Rough figures, taken from calculations and perturbed at random.

For the CBO (Sb2Se3 − CsICl2) for Sb2Se3(101)/CsICl2(11-20), the approximate r2SCAN+rVV10 with HSE06 band edges value is -1.7 eV.
As for GeAsSe(001)/CsAuCl3(001), the CBO (GeAsSe − CsAuCl3) with approximate r2SCAN+rVV10 with HSE06 band edges comes out at about 0.84 eV.
For reference, the approximate r2SCAN+rVV10 with HSE06 band edges CBO (LiF − Sb2Se3) for LiF(100)/Sb2Se3(100) is 6.50 eV.
In the approximate r2SCAN+rVV10 with HSE06 band edges description of P42/mnm NiF2(100) on Pm-3m SrTiO3(110), the CBO (NiF2 − SrTiO3) is 2.48 eV.
If approximate r2SCAN+rVV10 with HSE06 band edges is used for I4/mmm Ba2ZrO4(001) on F-43m TiCoSb(100), the resulting CBO (Ba2ZrO4 − TiCoSb) is 0.30 eV.
The entry for trigonal La2O3(0001)/Ag2BaS2(0001) records the approximate r2SCAN+rVV10 with HSE06 band edges CBO (La2O3 − Ag2BaS2) as about 1.72 eV.
Turning to CaTe(100)/SrO2(001), the approximate r2SCAN+rVV10 with HSE06 band edges CBO (CaTe − SrO2) amounts to -0.4 eV.
Method: approximate r2SCAN+rVV10 with HSE06 band edges; property: CBO (La2Hf2O7 − CuInS2); structure: Fd-3m La2Hf2O7(110) on I-42d CuInS2(110); value: about 2.2 eV.
If approximate r2SCAN+rVV10 with HSE06 band edges is used for C2/c Lu2SiO5(20-1) on F-43m BP(110), the resulting CBO (Lu2SiO5 − BP) is about 1.0 eV.
The CBO (Al2O3 − NiO) that approximate r2SCAN+rVV10 with HSE06 band edges assigns to monoclinic Al2O3(100)/NiO(100) is about 0.93 eV.
